All values below are estimates from a machine-learned model of what the named method would give, not calculations or measurements. Some random noise has been added.

The ML-predicted r2SCAN+rVV10 relaxed separation work for the Pb(001)/Ti-terminated Ti2AlC(0001) (211 MAX type) stack with 1.2e15 B atoms per square centimetre between the layers (remark: this method has passed no lab check, and failed one on pairs that react) is about 1.84 J/m^2.
As for the Mo(110)/AlPO4(10-12) (berlinite type) stack with B at a dose of 7.4e14 cm^-2 between the layers (remark: not checked against measurements), the relaxed separation work with ML-predicted r2SCAN meta-GGA comes out at about 0.5 J/m^2.
In ML-predicted r2SCAN+rVV10, the relaxed film-substrate work of separation associated with the Co(0001)/WO3(001) (monoclinic tungsten trioxide type) interface after the addition of 2.8 atoms of Cl per square nanometre (remark: this method failed a lab check: a work of adhesion's change between two substrates) is 0.71 J/m^2.
ML-predicted r2SCAN meta-GGA predicts the relaxed separation energy per unit area for Ni(001) on MgTiO3(10-14) (ilmenite type) with Si at 2/3 monolayer coverage where the two meet (remark: not checked against measurements) to be 1.2 J/m^2.
With exchange and correlation described by ML-predicted r2SCAN+rVV10, the relaxed separation work (lower of the values for leaving the impurity on the film or on the substrate) for the Rh(001)/AlF3(10-10) (rhombohedral trifluoride type) interface with H impurities at 1.3e15 cm⁻² (remark: this method failed a lab check: a work of adhesion's change between two substrates) is 0.24 J/m^2.
The ML-predicted r2SCAN+rVV10 number for the relaxed film-substrate work of separation of Al(111) on AlN(10-10) (wurtzite type) with 1.1e15 atoms/cm² of B between them (remark: this method failed its lab check) is about 2.8 J/m^2.
The ML-predicted r2SCAN meta-GGA value of the relaxed work of separation (impurity left on the energetically preferred surface) for the Pd(001)/PtCoO2(01-12) (delafossite type) interface with H at a dose of 8.7e14 cm^-2 (remark: not checked against measurements) is about 1.4 J/m^2.
The entry for an interface holding 7.7 atoms/nm² of O between Cu(111) and HfSiO4(100) (zircon type) (remark: this method failed a lab check: a work of adhesion's change between two substrates) records the ML-predicted r2SCAN+rVV10 separation energy per unit area (after relaxation, impurity kept on the side that minimizes the energy) as 1.5 J/m^2.
We consider the Al(111)/HfSi2(101) (C49 type) junction incorporating 2.7 atoms/nm² of H (remark: this method has passed no lab check, and failed one on pairs that react), for which the ML-predicted r2SCAN+rVV10 relaxed separation work (lower of the values for leaving the impurity on the film or on the substrate) is about 2.0 J/m^2.
ML-predicted r2SCAN meta-GGA | a layer of Rh(111) on a substrate of LaScO3(001) (orthorhombic perovskite type) with 4.3e14 O atoms per square centimetre sandwiched between them (remark: not checked against measurements) | relaxed work of adhesion | about 1.3 J/m^2
